Surrogate-model predictions

compound, method, work of separation [J/m²]
Pnma Ni3B(001) on P-62m Pd2Si(10-10), surrogate r²SCAN+rVV10, 3.84